Estimated by a model fitted to DFT

monoclinic HfO2, La at a Hf site paired with Na at a Hf site / ML-predicted HSE06 / stabilization energy of the pair in La_Hf(0) + Na_Hf(+1) → La_Hf–Na_Hf(+1): 0.8 eV
hexagonal GaN, Hf on Ga's site next to interstitial Ni / ML-HSE06 / fixed-charge binding energy for Hf_Ga(+1) + Ni_i(+2) → Hf_Ga–Ni_i(+3): -1.09 eV
α-quartz SiO2, As on Si's site next to Li on Si's site / estimated HSE06 / binding energy (positive if they attract) (As_Si(+1) + Li_Si(0) → As_Si–Li_Si(+1)): 1.27 eV
monoclinic ZrO2, S on O's site next to a vacancy of O / ML-predicted HSE06 / binding energy for E_F pinned at mid-gap: 1.05 eV
4H-SiC, defect pair of an interstitial vanadium atom and an interstitial Mn atom / ML-estimated HSE06 / binding energy E$_b$ (positive if bound) for ($\mathrm{Mn_{i}}$–$\mathrm{vanadium_{i}}$)[1+] formed from $\mathrm{Mn_{i}}$[0] + $\mathrm{vanadium_{i}}$[1+]: 1.47 eV
silicon, chromium interstitial next to a sodium atom at an interstitial site / ML-predicted HSE06 / binding energy (positive if they attract) (Cr_i(0) + Na_i(+1) → Cr_i–Na_i(+1)): 0.3 eV
HfZrO4 in Pc, I on O's site next to La on Zr's site, an ordered alloy / estimated HSE06 / binding energy (Fermi level at mid-gap): 0.57 eV
β-Ga2O3, Cl substituting for O and a single C interstitial side by side / ML-predicted HSE06 / binding energy evaluated at mid-gap: -1 eV
InGaZnO4 in P2/m, substitutional Zn on the In site in the first coordination shell of La substituting for In, an ordered alloy / ML-HSE06 / reaction energy gain for La_In(0) + Zn_In(0) → La_In–Zn_In(0): 0.26 eV
zinc-blende GaAs, W on the Ga sublattice directly beside the H interstitial / surrogate HSE06 / neutral-state association energy: 1.7 eV
CuAu-I ordered InGaAs2 in P-4m2, Ca on the Ga sublattice and Al on the Ga sublattice side by side, an ordered alloy / ML-HSE06 / binding energy, neutral complex from neutral partners: -0.02 eV
alpha-Al2O3, Cl occupying one O site next to a single Co interstitial / ML-estimated HSE06 / binding energy (attraction positive) for Cl_O(-1) + Co_i(-1) → Cl_O–Co_i(-2): 0.87 eV